# ML estimates

monoclinic O11Se3V2 in P21/c, #14, neutral selenium vacancy defect (Va_Se), Se-rich chemical potentials / ML-r2SCAN / formation enthalpy 4.81 eV
monoclinic Ca2O8PtTe in Cm, #8 / ML-HSE06 / electronic part of the relative permittivity (ε_el) 4.30
rhombohedral CFe6O15Ta3 in R-3, #148 / ML-r²SCAN+U+rVV10 / E_form -2.14 eV per atom
VRh on H-terminated diamond(001) / ML-r²SCAN with HSE06 band edges (remark: this method failed a lab check) / n-type Schottky barrier height 4.50 eV
cubic BaS in Fm-3m, #225, substitutional phosphorus impurity at the sulfur site (PS) / ML-r²SCAN+rVV10 with HSE06 band edges (remark: further charges may be stable) / (−/0) thermodynamic transition level above the valence band edge 1.66 eV
amorphous Si0.68Ta0.32O2.16 / ML-r2SCAN (remark: a learned potential made the glass) / ΔE_f -2.93 eV per atom
trigonal Ca3Hg4N14Sc3 in P-3m1, #164 / ML-r2SCAN / room-temperature resistivity 60 micro-ohm cm
orthorhombic Au2BiIn in Pmmn, #59, neutral indium vacancy defect (VIn), In-rich chemical potentials / ML-r2SCAN / formation enthalpy 1.18 eV
junction between bismuth scandate and lanthanum gallate, coherently strained to (001)-oriented SrTiO3 / an ML model of a dielectric-dependent hybrid+SOC (remark: this method failed a lab check) / conduction band discontinuity ΔE_c (positive if higher in LaGaO3) 1.13 eV
monoclinic Ca2PbSe4Sr (30-1) surface in P2/m, #10 / ML-RPBE / carbon adsorption energy calculated with the RPBE functional 4.80 eV
La2PdAl in P4/mmm / ML-r2SCAN / shear modulus μ 21.8 GPa
monoclinic CdCu2Rh2Sb4Zn3 (011) surface in Pm, #6 / ML-r²SCAN+rVV10 / surface energy γ 1.00 J/m^2
tetragonal B2TcZr2 (201) surface in P4/mbm, #127 / ML-r2SCAN / workfunction 4.02 eV
Ge4Ni2O in Fd-3m, Ni and Ge on each other's sites, charge: 0 / ML-r2SCAN / formation energy of a pair of neighbouring anti-site defects 1.64 eV
triclinic CuGaHf3S11Sn3 in P-1, #2 / ML-r2SCAN (remark: without LO-TO splitting) / highest-frequency Γ mode without LO–TO splitting 367 1/cm
tetragonal S4SeSn4 in I4/m, #87 / ML-r2SCAN / incompressibility 43.3 GPa
TiCrMo2O6 in R3 / ML-r²SCAN+U / incompressibility 213 GPa
amorphous SiO2/HfO2 stack with an oxide layer whose cations are 50% sodium and 50% lutetium / ML-r2SCAN (remark: a learned potential made the glass; this method failed a lab check; the HfO2 is largely crystalline) / threshold-voltage change (ΔV_TH) -1.021 V
monoclinic B5BaK2O12V in P21, #4 / ML-r2SCAN / effective mass (holes) 18.0 m₀
amorphous aluminum silicon lanthanum tantalum oxynitride (Si/(Al+Si+La+Ta) = 0.32, La/(Al+Si+La+Ta) = 0.09, Ta/(Al+Si+La+Ta) = 0.08, N/(N+O) = 0.2) / ML-r2SCAN (remark: a learned potential made the glass) / ΔE_f -2.68 eV per atom
amorphous B-H (39 at.% H, balance B, 2.156 g/cm3) / ML-r²SCAN+rVV10 (remark: a learned potential made the glass) / modulus of elasticity 279 GPa
amorphous Si0.74Ti0.16Mg0.1O1.9 / an ML model of a learned potential / dens. 2.38 g/cm3
amorphous magnesium silicon oxynitride (Si/(Mg+Si) = 0.31, N/(N+O) = 0.4) / ML-r²SCAN with HSE06's shift (remark: a learned potential made the glass; this method failed a lab check) / predicted Tauc gap energy E_T 4.03 eV
triclinic C2HgO6Y in P-1, #2 / ML-r2SCAN / conduction-band effective mass 2.01 m₀